A fitted model's guesses for real and hypothetical materials (not first-principles results)

According to an ML model of a dielectric-dependent hybrid + spin-orbit coupling, SrZrO3/Ba0.5Ca0.5Sn0.75Ti0.25O3 on Sr0.5Pb0.5SnO3(001) (remark: this method failed a lab check) has an E_c(second layer) - E_c(first layer) of -1.10 eV.
At the ML model of a dielectric-dependent hybrid + spin-orbit coupling level, KNb0.75Sb0.25O3/LaSc0.75Y0.25O3 on PbTiO3(001) (remark: this method failed a lab check) shows an E_c(second layer) - E_c(first layer) of 3.45 eV.
According to an ML model of a dielectric-dependent hybrid + spin-orbit coupling, NaTaO3/KTaO3 on K0.5Na0.5Ta0.5Nb0.5O3(001) (remark: this method failed a lab check) has an E_c(second layer) - E_c(first layer) of -0.38 eV.
According to an ML model of a dielectric-dependent hybrid + spin-orbit coupling, the SrHf0.5Ti0.5O3/KTaO3 heterojunction on a (001) BaTiO3 substrate (remark: this method failed a lab check) has an E_c(second layer) - E_c(first layer) of -0.93 eV.
According to an ML model of a dielectric-dependent hybrid + spin-orbit coupling, KTaO3/Ba0.5Ca0.5Hf0.5Ti0.5O3 on NaNbO3(001) (remark: this method failed a lab check) has an E_c(second layer) - E_c(first layer) of 0.78 eV.
According to an ML model of a dielectric-dependent hybrid + spin-orbit coupling, β-Al0.5In0.25Ga1.25O3/β-Al1.5In0.5O3 on β-Ga2O3(−201) (remark: this method failed a lab check) has an E_c(second layer) - E_c(first layer) of 0.73 eV.
According to an ML model of a dielectric-dependent hybrid + spin-orbit coupling, β-Al0.25Ga1.75O3/β-Ga2O3 on β-Al0.5In0.25Ga1.25O3(010) (remark: this method failed a lab check) has an E_c(second layer) - E_c(first layer) of -0.23 eV.
According to an ML model of a dielectric-dependent hybrid + spin-orbit coupling, the PbZrO3/BiLuO3 heterojunction on a (001) Ba0.5Pb0.5Hf0.25Sn0.75O3 substrate (remark: this method failed a lab check) has an E_c(second layer) - E_c(first layer) of 0.35 eV.